Calculated results with some random noise added

The first-neighbour pair formed by Hf at a site normally held by Al and Mg on the Al sublattice in wurtzite AlN was studied in approximate HSE06, where its +1/0 thermodynamic level below the CBM equals 5.56 eV. Substitutional Mg on the Al sublattice beside F substituting for O in rhombohedral LaAlO3 was studied in approximate HSE06, where its transition level below conduction band (+2/+1) equals 4.71 eV.